Surrogate-model predictions

Within ML-estimated r2SCAN+rVV10, a hexagonal Ru(0001)/tetragonal W5Si3(110) stack is found to have a work of interfacial separation of 5.04 J/m². Within ML-estimated r2SCAN+rVV10, a hexagonal Mn5Ge3(10-10)/orthorhombic W2C(010) stack is found to have a work of interfacial separation of 3.73 J/m². a tetragonal In(110)/cubic Co2MnSi(110) stack was studied in ML-estimated r2SCAN+rVV10, where its work of interfacial separation equals 2.2 J/m². Within ML-estimated r2SCAN+rVV10, P-62m Pt2Ge(11-21) on I4/mcm TiSb2(110) is found to have a work of interfacial separation of 2.39 J/m². a tetragonal TiAl(001)/tetragonal WB(112) stack was studied in ML-estimated r2SCAN+rVV10, where its work of interfacial separation equals 5.27 J/m². a cubic LiTl(111)/tetragonal NiF2(101) stack was studied in ML-estimated r2SCAN+rVV10 (remark: this method failed a lab check: work of separation), where its work of interfacial separation equals 0.97 J/m². Within ML-estimated r2SCAN+rVV10, a rhombohedral Ti5Al2C3(0001)/orthorhombic ZrPtGe(001) stack is found to have a work of interfacial separation of 4.43 J/m². Fm-3m Al(100) on I4/mmm Dy2O2Te(103) was studied in ML-estimated r2SCAN+rVV10 (remark: this method failed a lab check: work of separation), where its work of interfacial separation equals 1.07 J/m². a cubic Ir(111)/monoclinic GdNbO4(010) stack was studied in ML-estimated r2SCAN+rVV10 (remark: this method failed a lab check: work of separation), where its work of interfacial separation equals 1.04 J/m². a trigonal Pd3P2S8(0001)/hexagonal InN(0001)A stack was studied in ML-estimated r2SCAN+rVV10, where its work of interfacial separation equals 0.62 J/m². Within ML-estimated r2SCAN+rVV10, a cubic TmMg(100)/cubic SrTe(100) stack (remark: this method failed a lab check: work of separation) is found to have a work of interfacial separation of 0.92 J/m². Within ML-estimated r2SCAN+rVV10, a cubic Nb3Au(100)/cubic Pd(100) stack is found to have a work of interfacial separation of 4.86 J/m².